interface between Fe(110) and ZrSiO$_4$(101) (zircon structure) by ML-r2SCAN+rVV10 => interfacial distance 2.06 Å
interface between Mg(0001) and TiO$_2$(001) (anatase structure) by ML-r2SCAN+rVV10 => interfacial distance 1.31 Å
Zr(0001) on B-ended Ta2B(001) (CuAl2 structure) by ML-r2SCAN+rVV10 => interfacial distance 1.64 Å
NiAl(110) on ZrSi2(111) (C49 structure) by ML-r2SCAN+rVV10 => interfacial distance 1.61 Å
Cd(0001) on BaO-ended BaSnO3(001) (cubic perovskite structure) by ML-r2SCAN+rVV10 => interfacial distance 2.97 Å
interface between AgMg(110) and N-ended TaN(11−21) (ε-TaN structure) by ML-r2SCAN+rVV10 => interfacial distance 1.53 Å
interface between NiAl(110) and N-ended MoN(11−20) (δ-MoN structure) by ML-r2SCAN+rVV10 => interfacial distance 1.09 Å
Al3Sc(111) on Mo2N(101) (anti-anatase structure) by ML-r2SCAN+rVV10 => interfacial distance 1.49 Å
Co(0001) on Ti-ended Ti2AlC(0001) (211 MAX structure) by ML-r2SCAN+rVV10 => interfacial distance 2.22 Å
Rh(001) on Na2O(110) (antifluorite structure) by ML-r2SCAN+rVV10 => interfacial distance 2.26 Å
interface between Pt(001) and Y$_2$O$_3$(110) (bixbyite structure) by ML-r2SCAN+rVV10 => interfacial distance 2.18 Å
interface between Zn(0001) and IrO$_2$(110) (rutile structure) by ML-r2SCAN+rVV10 => interfacial distance 1.44 Å
interface between NiAl(110) and Sr-ended SrSnO$_3$(010) (orthorhombic perovskite structure) by ML-r2SCAN+rVV10 => interfacial distance 2.50 Å
Cu(001) on CaZrO3(001) (orthorhombic perovskite structure) by ML-r2SCAN+rVV10 => interfacial distance 1.79 Å
interface between CuZn(110) and SrF$_2$(111) (fluorite structure) by ML-r2SCAN+rVV10 => interfacial distance 2.45 Å
interface between TiN(001) and NiSi(111) (MnP structure) by ML-r2SCAN+rVV10 => interfacial distance 1.85 Å